{"formula": "triclinic Bi₁₆O₇SeF₃₂", "sg": "P1, No. 1", "xc": "ML-r2SCAN+rVV10", "magnetic moment [μB/atom]": 0.000}
{"formula": "tetragonal Sr₂Th₂AlSi₁₁", "sg": "P4mm, No. 99", "xc": "ML-DFT-r2SCAN", "magnetic moment [μB/atom]": 0.000}
{"formula": "monoclinic CaGa₂ZrO₆", "sg": "P2₁/c, No. 14", "xc": "ML-DFT-r2SCAN", "magnetic moment [μB/atom]": 0.000}
{"formula": "orthorhombic Be₈Hf₉S₈", "sg": "Pmm2, No. 25", "xc": "ML-r2SCAN+rVV10", "magnetic moment [μB/atom]": 0.000}